# Approximate values from a learned model

- cubic ZrScFe6P8 [#221]: ML-DFT-r2SCAN predicted band gap 0.00 eV
- monoclinic AgAs4Al3 [#12]: ML-DFT-r2SCAN predicted band gap 0.09 eV
- Pd2SnTaSe5 [C2/c]: ML-r²SCAN+rVV10 predicted band gap 0.00 eV
- Cs2Hf3WO10 [Amm2]: ML-r²SCAN+rVV10 predicted band gap 3.17 eV
- orthorhombic CdMo4Te4 [#55]: ML-r²SCAN+rVV10 predicted band gap 0.00 eV
- triclinic Lu2Fe15Al2N3 [#2]: ML-DFT-r2SCAN predicted band gap 0.00 eV
- monoclinic CuIrTeO6 [#15]: ML-r²SCAN+U predicted band gap 0.07 eV
- rhombohedral CdGe2As2 [#166]: ML-DFT-r2SCAN predicted band gap 0.00 eV
- tetragonal GaRu2O6 [#136]: ML-DFT-r2SCAN predicted band gap 0.00 eV
- triclinic C2H4N8O6 [#2]: ML-r²SCAN+rVV10 predicted band gap 3.15 eV
- Ca4Nb5IrPd10Au10 [Pmmm]: ML-DFT-r2SCAN predicted band gap 0.00 eV
- tetragonal YLa2Si2 [#139]: ML-DFT-PBEsol predicted band gap 0.00 eV
- Sr5Os3O15Br [P63cm]: ML-DFT-r2SCAN predicted band gap 0.33 eV
- TlSb4Bi3 [I4/mcm]: ML-r²SCAN+rVV10 predicted band gap 0.00 eV
- HfV2O5 [Pmc21]: ML-r²SCAN+U predicted band gap 1.06 eV
- rhombohedral ZrScSiB [#146]: ML-r²SCAN+rVV10 predicted band gap 0.00 eV